ML estimates for known or invented materials:

crystal	theory	remark	change in threshold voltage [V]
(Ba,Ho)O_x-inserted amorphous SiO2/HfO2 (inserted cations: 50% Ba, 50% Ho)	ML-r²SCAN	a learned potential made the glass; this method failed a lab check; the HfO2 is largely crystalline	-0.921
(Pa,Bi)O_x-inserted amorphous SiO2/HfO2 (inserted cations: 75% Pa, 25% Bi)	ML-r²SCAN	a learned potential made the glass; this method failed a lab check; the HfO2 is largely crystalline	-0.317